Rough figures, taken from calculations and perturbed at random

Task: estimate the approximate HSE06 result for a vacancy–gallium defect pair (VGe–GaGe) in diamond-cubic germanium.
Answer: binding energy Eb (> 0 is attractive) for Ga_Ge (q = -1) + Va_Ge (q = -1) → (Ga_Ge–Va_Ge) (q = -2) 0.7 eV

Q: What does approximate HSE06 give for a vacancy–lithium defect pair (VO–LiMg) in MgO (magnesia) [Fm-3m]?
A: The binding energy Eb (> 0 is attractive) for neutral pair from neutral constituents is 4.15 eV.